Formula	Space group	Theory	Energy separation to the next conduction band of the same spin [eV]
C22H28N2CuO10	P-1	ML-r2SCAN+rVV10	0.87
Mn3(PO3)2	P21212	ML-r2SCAN+U	0.11
Y2Mn3Ta3O14	Cmcm	ML-r2SCAN+U	0.15
KMn4As2P12O40	P2	ML-r2SCAN+U	0.03